1. amorphous SiO2/HfO2 with an oxide layer of 50% Dy and 50% Tb: ML-r2SCAN meta-GGA (remark: a learned potential made the glass; this method failed a lab check; the HfO2 is largely crystalline) threshold voltage shift ΔVth -0.401 V
2. stack with a mixed oxide of lutetium (50%) and lanthanum (50%) between amorphous SiO2 and amorphous HfO2 at a coverage of 10.9×10¹⁴ cations/cm²: ML-r2SCAN meta-GGA (remark: a learned potential made the glass; this method failed a lab check; the HfO2 is largely crystalline) threshold voltage shift ΔVth -0.449 V
3. amorphous SiO2/HfO2 with an oxide layer of 50% C and 50% P: ML-r2SCAN meta-GGA (remark: a learned potential made the glass; this method failed a lab check; the HfO2 is largely crystalline) threshold voltage shift ΔVth -0.577 V
4. amorphous SiO2/HfO2 with an oxide layer of 75% W and 25% Ta: ML-r2SCAN meta-GGA (remark: a learned potential made the glass; this method failed a lab check; the HfO2 is largely crystalline) threshold voltage shift ΔVth -0.216 V
5. amorphous SiO2/HfO2 with an oxide layer of 50% Mo and 50% Po: ML-r2SCAN meta-GGA (remark: a learned potential made the glass; this method failed a lab check; the HfO2 is largely crystalline) threshold voltage shift ΔVth -0.794 V
6. a-SiO2/a-HfO2 interface with Sn–Ta oxide interlayer (cation ratio 75:25): ML-r2SCAN meta-GGA (remark: a learned potential made the glass; this method failed a lab check; the HfO2 is largely crystalline) threshold voltage shift ΔVth -0.092 V
7. a-SiO2/a-HfO2 interface with Ce–Sm oxide interlayer (cation ratio 75:25): ML-r2SCAN meta-GGA (remark: a learned potential made the glass; this method failed a lab check; the HfO2 is largely crystalline) threshold voltage shift ΔVth -0.476 V
8. amorphous SiO2/HfO2 with an oxide layer of 75% In and 25% Te: ML-r2SCAN meta-GGA (remark: a learned potential made the glass; this method failed a lab check; the HfO2 is largely crystalline) threshold voltage shift ΔVth -0.254 V
9. a-SiO2/a-HfO2 interface with Mg–Be oxide interlayer (cation ratio 75:25): ML-r2SCAN meta-GGA (remark: a learned potential made the glass; this method failed a lab check; the HfO2 is largely crystalline) threshold voltage shift ΔVth -0.259 V
10. stack with a mixed oxide of germanium (50%) and cerium (50%) between amorphous SiO2 and amorphous HfO2 at a coverage of 10.9×10¹⁴ cations/cm²: ML-r2SCAN meta-GGA (remark: a learned potential made the glass; this method failed a lab check; the HfO2 is largely crystalline) threshold voltage shift ΔVth -0.404 V
11. a-SiO2/a-HfO2 interface with Rb–Tc oxide interlayer (cation ratio 50:50): ML-r2SCAN meta-GGA (remark: a learned potential made the glass; this method failed a lab check; the HfO2 is largely crystalline) threshold voltage shift ΔVth -1.208 V
12. amorphous SiO2/HfO2 with an oxide layer of 50% Bi and 50% V: ML-r2SCAN meta-GGA (remark: a learned potential made the glass; this method failed a lab check; the HfO2 is largely crystalline) threshold voltage shift ΔVth -0.458 V
13. a-SiO2/a-HfO2 interface with Ce–Ti oxide interlayer (cation ratio 75:25): ML-r2SCAN meta-GGA (remark: a learned potential made the glass; this method failed a lab check; the HfO2 is largely crystalline) threshold voltage shift ΔVth -0.449 V
14. amorphous SiO2/HfO2 with an oxide layer of 75% La and 25% Ti: ML-r2SCAN meta-GGA (remark: a learned potential made the glass; this method failed a lab check; the HfO2 is largely crystalline) threshold voltage shift ΔVth -0.496 V
15. stack with a mixed oxide of beryllium (50%) and lanthanum (50%) between amorphous SiO2 and amorphous HfO2 at a coverage of 3.6×10¹⁴ cations/cm²: ML-r2SCAN meta-GGA (remark: a learned potential made the glass; this method failed a lab check; the HfO2 is largely crystalline) threshold voltage shift ΔVth -0.354 V
16. amorphous SiO2/HfO2 with a dipole layer of Sm oxide (3.6×10¹⁴ cations/cm²): ML-r2SCAN meta-GGA (remark: a learned potential made the glass; this method failed a lab check; the HfO2 is largely crystalline) threshold voltage shift ΔVth -0.492 V
17. a-SiO2/a-HfO2 interface with Ga–Na oxide interlayer (cation ratio 75:25): ML-r2SCAN meta-GGA (remark: a learned potential made the glass; this method failed a lab check; the HfO2 is largely crystalline) threshold voltage shift ΔVth -0.476 V
18. amorphous SiO2/HfO2 with an oxide layer of 50% Ac and 50% Y: ML-r2SCAN meta-GGA (remark: a learned potential made the glass; this method failed a lab check; the HfO2 is largely crystalline) threshold voltage shift ΔVth -0.518 V
19. a-SiO2/a-HfO2 interface with Sc–Zr oxide interlayer (cation ratio 75:25): ML-r2SCAN meta-GGA (remark: a learned potential made the glass; this method failed a lab check; the HfO2 is largely crystalline) threshold voltage shift ΔVth -0.099 V
20. a-SiO2/a-HfO2 interface with Sn–U oxide interlayer (cation ratio 50:50): ML-r2SCAN meta-GGA (remark: a learned potential made the glass; this method failed a lab check; the HfO2 is largely crystalline) threshold voltage shift ΔVth -0.140 V
21. amorphous SiO2/HfO2 with an oxide layer of 75% Sc and 25% Lu: ML-r2SCAN meta-GGA (remark: a learned potential made the glass; this method failed a lab check; the HfO2 is largely crystalline) threshold voltage shift ΔVth -0.145 V
22. amorphous SiO2/HfO2 with a dipole layer of Pm oxide (3.6×10¹⁴ cations/cm²): ML-r2SCAN meta-GGA (remark: a learned potential made the glass; this method failed a lab check; the HfO2 is largely crystalline) threshold voltage shift ΔVth -0.546 V
23. a-SiO2/a-HfO2 interface with Be–Nb oxide interlayer (cation ratio 50:50): ML-r2SCAN meta-GGA (remark: a learned potential made the glass; this method failed a lab check; the HfO2 is largely crystalline) threshold voltage shift ΔVth -0.029 V
24. amorphous SiO2/HfO2 with an oxide layer of 75% Lu and 25% V: ML-r2SCAN meta-GGA (remark: a learned potential made the glass; this method failed a lab check; the HfO2 is largely crystalline) threshold voltage shift ΔVth -0.171 V